Estimated by a model fitted to DFT

Cu migration by the vacancy mechanism in SiC (P63mc) (4H, on Si's site, paired with a vacancy of Si, charge -2) was studied in ML-HSE06, where its diffusion barrier equals 3.41 eV.
Within surrogate HSE06, a complex of an arsenic atom occupying an aluminum site and an extra, interstitial oxygen atom in alpha-Al2O3 (R-3c) is found to have a binding energy with pair and constituents neutral of 2.22 eV.
The In-on-Si substitution with one K atom in an interstitial position as its nearest neighbour in sinoite (Si2N2O) was studied in ML-HSE06, where its binding energy (positive if they attract) (between neutral defects) equals 6.18 eV.
Within ML-predicted HSE06, Nb on Zr's site next to Ta on Zr's site in monoclinic ZrO2 (P21/c) (remark: shallow levels aren't counted) is found to have a location of ε(+2/+1) above the valence band edge of 3.63 eV.
The Li_Si-Te_N complex in β-Si3N4 (P63/m) was studied in ML-predicted HSE06 (remark: shallow levels aren't counted), where its +3/+2 thermodynamic level (from VBM) equals 0.27 eV.
Within ML-HSE06, Ti occupying one Ga site next to a single Y atom replacing Ga in hexagonal GaN (remark: shallow levels aren't counted) is found to have a transition level above valence band (+1/0) of 2.89 eV.
Within ML-predicted HSE06, N at an interstitial site and In on the Hf sublattice on neighbouring sites in monoclinic HfO2 (P21/c) is found to have a binding energy of the -4 complex of -0.42 eV.
Within ML-predicted HSE06, the first-neighbour pair formed by substitutional In on the Ge site and one B atom in place of a host Ge atom in alpha-quartz GeO2 (P3121) (remark: shallow levels aren't counted) is found to have a location of ε(0/-1) above the valence band edge of 1.69 eV.
Sc replacing a La atom beside N replacing an O atom in hexagonal La2O3 was studied in ML-estimated HSE06, where its binding energy (positive if they attract) (N_O(+4) + Sc_La(0) → N_O–Sc_La(+4)) equals 1.01 eV.
The Zn_Sc-N_i pair in cubic Sc2O3 (Ia-3) was studied in ML-predicted HSE06, where its binding energy for Zn_Sc(+1) + N_i(+3) → Zn_Sc–N_i(+4) equals 0.81 eV.
The interstitial Cu atom in charge state 0 in bixbyite Y2O3 was studied in estimated HSE06, where its migration barrier equals 0.74 eV.
A complex of the Pd-on-Ge substitution and the Na_i defect at nearest-neighbour separation in diamond-cubic Ge (Fd-3m) was studied in estimated HSE06, where its binding energy with the Fermi level at the conduction band's bottom equals 0.7 eV.
Within ML-HSE06, Ca substituting for Zn paired with an extra, interstitial H atom in wurtzite ZnO is found to have a binding energy of the neutral pair of 0.23 eV.
Within surrogate HSE06, Pt_i [+4] in β-Ga2O3 is found to have a migration barrier of 1.45 eV.
The Ag_Si-F_i pair in diamond cubic Si (Fd-3m) was studied in ML-HSE06 (remark: shallow levels aren't counted), where its (+1/0) level measured from the valence band maximum equals 0.44 eV.
H at an interstitial site and the As vacancy on neighbouring sites in zinc-blende AlAs was studied in ML-predicted HSE06, where its binding energy (positive if they attract) (v_As(-1) + H_i(-1) → v_As–H_i(-2)) equals 0.9 eV.
Within ML-predicted HSE06, a complex of Lu in place of one Hf atom and a W atom occupying a Hf site in HfZrO4 (Pc) (an ordered alloy) is found to have a binding energy of the +1 complex of 0.42 eV.
Within estimated r2SCAN, Fe on interstitial sites [+3] in ZnSe (F-43m) (zinc-blende) is found to have a migration barrier of 0.82 eV.
Within ML-estimated r2SCAN, the Pt interstitial with charge +1 in BN (zinc-blende) is found to have a rate-limiting migration barrier of 1.27 eV.
The nearest-neighbour configuration of a single K interstitial and one Hf atom in place of a host Be atom in wurtzite BeO was studied in surrogate HSE06, where its energy gain upon Hf_Be(0) + K_i(-1) → Hf_Be–K_i(-1) equals 2.67 eV.
Within ML-estimated r2SCAN, S in interstitial configuration carrying total charge +2 in zircon, ZrSiO4 is found to have a long-range migration barrier of 1.33 eV.
The nearest-neighbour pair of interstitial Fe and Sc occupying one W site in bulk 2H-WSe2 was studied in surrogate HSE06, where its pair binding energy for a Fermi level at the valence band's top equals 1.12 eV.
The nearest-neighbour pair of W at a site normally held by Al and one N atom in an interstitial position in wurtzite AlN was studied in surrogate HSE06 (remark: shallow levels aren't counted), where its transition level above valence band (+3/+2) equals 0.02 eV.
Migration of interstitial carbon in InP (F-43m) (zinc-blende, charge -2) was studied in estimated HSE06, where its activation energy for migration equals 1.3 eV.
Al on Zn's site next to B on Zn's site in zinc-blende ZnS was studied in ML-HSE06 (remark: shallow levels aren't counted), where its ε(+2/0) referenced to the valence band edge equals 2.7 eV.
Within ML-r2SCAN, vacancy-mediated N diffusion in Mo (Im-3m) (bcc, on Mo's site, paired with a vacancy of Mo) is found to have a migration barrier of 1.49 eV.
A complex of As at a site normally held by O and a vacancy left by a missing O atom at nearest-neighbour separation in Cu2O (Pn-3m) was studied in ML-estimated HSE06, where its energy gain upon As_O(-1) + v_O(0) → As_O–v_O(-1) equals 0.3 eV.
Within ML-estimated HSE06, a complex of substitutional B on the Ti sublattice and interstitial Li in rutile TiO2 is found to have a binding energy for all-neutral constituents of 3.34 eV.
Within estimated HSE06, mobile interstitial Ni [0] in SiGe (F-43m) (ordered zinc-blende) is found to have a migration enthalpy of 0.5 eV.
An As atom occupying an O site paired with Y replacing an In atom in bixbyite In2O3 was studied in estimated HSE06, where its binding energy (positive if they attract) (As_O(+1) + Y_In(0) → As_O–Y_In(+1)) equals 0.03 eV.
The 1NN complex of Y substituting for Ga with S substituting for As in zinc-blende GaAs was studied in ML-predicted HSE06, where its pair binding energy at total charge +1 equals 0.33 eV.
A nearest-neighbor pair of substitutional Fe on the Si sublattice and Ag on the Si site in α-quartz SiO2 was studied in ML-estimated HSE06, where its binding energy with pair and constituents neutral equals 1.22 eV.